ML estimates for materials that may not exist:

Task: estimate the ML-DFT-PBEsol result for the hexagonal Zr4BeB7 (10-10) surface [P6/mmm].
Answer: E_vac − EF 3.69 eV

Q: What does ML-DFT-r2SCAN give for amorphous Si76Mg13Al11 oxide (remark: a learned potential made the glass)?
A: The energy of formation is -2.93 eV/atom.

Q: What does ML-r2SCAN with HSE06 band edges give for the ErSb/Si(110) contact (remark: this method failed a lab check; 4f levels left out)?
A: The n-type barrier height is 0.57 eV.

Task: estimate the ML-DFT-r2SCAN result for Cu52Ta41N7 glass (at.%) (remark: a learned potential made the glass; the modulus is about 15% above a fully relaxed glass's).
Answer: E-modulus 131 GPa